Machine-learning estimates, not calculations

* baddeleyite (ZrO2), vanadium in an interstitial position neighboring a phosphorus-for-oxygen substitution: estimated HSE06 (remark: shallow levels aren't counted) charge-state transition level (-/2-) referenced to the VBM 4.95 eV
* monoclinic HfO2 [P21/c], B on Hf's site next to Si on Hf's site: estimated HSE06 pair binding energy at total charge -4 0.15 eV